Approximate values: calculated results with some random noise added.

Our approximate r2SCAN with HSE06 band edges estimate of the hole barrier for Ge(001) with a HfSn overlayer (remark: this method failed its lab check) is about 0.61 eV.
Property: hole barrier; system: a film of ZrSiSe(001) on MgAl2O4(100) (remark: this method failed a lab check: a barrier's change between two metals on one substrate); approximate r2SCAN+rVV10 with HSE06 band edges value: about 5.33 eV.
The approximate r2SCAN+rVV10 with HSE06 band edges number for the hole barrier of a film of LaMg(100) on hexagonal BN(0001) (remark: this method failed a lab check: a barrier's change between two metals on one substrate) is 4.41 eV.
Using approximate r2SCAN with HSE06 band edges, we find that the hole barrier for 4H-SiC(000-1) with a CaGe2 overlayer (remark: this method failed its lab check) is about 0.36 eV.
If you need the hole barrier for AuIn2(111)/single-layer Bi2Te3 (remark: this method failed a lab check: a barrier's change between two contacts, against spectra), approximate r2SCAN+rVV10 with HSE06 band edges gives about 2.17 eV.
For the hole barrier for a film of CuS2(110) on WS2(0001) (remark: this method failed a lab check: a barrier's change between two metals on one substrate), the approximate r2SCAN+rVV10 with HSE06 band edges value is about 0.0 eV.
Approximate r2SCAN with HSE06 band edges puts the hole barrier for SiGe(110) with an Er overlayer (remark: 4f levels left out) at about 0.46 eV.
When a film of Mo2C(101) on K2O(110) (remark: this method failed a lab check: a barrier's change between two metals on one substrate) is treated with approximate r2SCAN+rVV10 with HSE06 band edges, the hole barrier is about 2.50 eV.
What does approximate r2SCAN+rVV10 with HSE06 band edges give for the hole barrier of a film of Rh(100) on BaHfN2(001) (remark: this method failed a lab check: a barrier's change between two metals on one substrate)? about 0.79 eV.
Approximate r2SCAN with HSE06 band edges puts the hole barrier for ZnO(10-10) with a Pd2As overlayer (remark: this method failed its lab check) at about 2.50 eV.
